Estimates, from a fitted model

For each compound: ML-estimated band gap [eV]; ML-estimated high-frequency permittivity; ML-estimated Debye characteristic temperature [kelvins]
Al0.9In0.1N 4.96 4.3 820
Te3As1.6P0.4 0.71 45 179
Re3K2Se6 0.75 8 156
LiGa0.86Al0.14Te2 (I-42d) 2.15 6.4 193
AgInGeS4 (I-4) 2.59 5.7 219
CdBaGeS4 3.31 4.9 227
In0.8Ga0.2As0.3P0.7 1.35 10 299
BiCsO2 2.90 3.8 149
CsNbW0.8Mo0.2O6 3.29 4.3 319
Pb0.4Ca0.3Sr0.3Mo0.7W0.3O4 3.52 4.3 300
Ag3AlP2 0.86 14 237
Zn0.97Mn0.03Te 2.29 7.4 220
CoLa2I2O11 2.66 3.9 354
GaAs0.9N0.1 1.13 11 346
Mn0.75Zn0.25SiN2 3.74 4.9 687
LiGa0.22In0.78Te2 1.78 6.4 179